ML-r2SCAN+rVV10 predicts that the SnS monolayer/Td-WTe₂ interface has a unrelaxed work of separation of 0.32 J/m².